Estimated by a model fitted to DFT

When the YPd₃ (111) (Pm-3m)/FeNi₃ (111) (Pm-3m) interface is calculated with surrogate r²SCAN+rVV10, the W_sep is 3.4 J m⁻². We ran surrogate r²SCAN+rVV10 on Pm-3m TmIn3(110) on I41/amd TiO2(101) (remark: this method failed a lab check: work of separation) and found that its W_sep is 1.4 J m⁻². When P4/mmm MnPt(110) on Pmmn Ag3Sn(001) is calculated with surrogate r²SCAN+rVV10, the W_sep is 2.4 J m⁻². We ran surrogate r²SCAN+rVV10 on the MoGe₂ (001) (Pnma)/KYS₂ (0001) (R-3m) interface (remark: this method failed a lab check: work of separation) and found that its W_sep is 0.5 J m⁻². When the NbB₂ (10-11) (P6/mmm)/Co₂Si (001) (Pnma) interface is calculated with surrogate r²SCAN+rVV10, the W_sep is 3.8 J m⁻². We ran surrogate r²SCAN+rVV10 on Ag(001) on W-ended W2B(001) (CuAl2 structure) (remark: this method has passed no lab check, and failed one on pairs that react) and found that its W_sep is 3.3 J m⁻². We ran surrogate r²SCAN+rVV10 on the SrTl (100) (Pm-3m)/CuGaO₂ (01-12) (R-3m) interface (remark: this method failed a lab check: work of separation) and found that its W_sep is 1.2 J m⁻². We ran surrogate r²SCAN+rVV10 on the HfSi₂ (010) (Cmcm)/HfC (100) (Fm-3m) interface and found that its W_sep is 2.4 J m⁻². When the TaSe₃ (10-1) (P2₁/m)/V₂MoO₈ (010) (Cmm2) interface is calculated with surrogate r²SCAN+rVV10 (remark: this method failed a lab check: work of separation), the W_sep is 0.2 J m⁻². When CoAl(110) on Sr-ended SrMoO3(001) (cubic perovskite structure) is calculated with surrogate r²SCAN+rVV10 (remark: this method has passed no lab check, and failed one on pairs that react), the W_sep is 1.3 J m⁻². When Rh(111) on Ta2O5(110) (B-type pentoxide structure) is calculated with surrogate r²SCAN+rVV10 (remark: this method failed a lab check: a work of adhesion's change between two substrates), the W_sep is 1.4 J m⁻². We ran surrogate r²SCAN+rVV10 on the YbIn (110) (Pm-3m)/YNiSb (100) (F-43m) interface (remark: this method failed a lab check: work of separation) and found that its W_sep is 1.9 J m⁻². When the Ca (111) (Fm-3m)/SrAg₅ (0001) (P6/mmm) interface is calculated with surrogate r²SCAN+rVV10, the W_sep is 1.8 J m⁻². We ran surrogate r²SCAN+rVV10 on Rh(111) on Nb-ended NbB2(0001) (aluminium diboride structure) (remark: this method has passed no lab check, and failed one on pairs that react) and found that its W_sep is 6.2 J m⁻². When the TmOI (001) (P4/nmm)/CuCl (110) (F-43m) interface is calculated with surrogate r²SCAN+rVV10, the W_sep is 0.2 J m⁻². We ran surrogate r²SCAN+rVV10 on the SrMg₂Sb₂ (0001) (P-3m1)/BaCu₂Se₂ (101) (Pnma) interface and found that its W_sep is 0.8 J m⁻².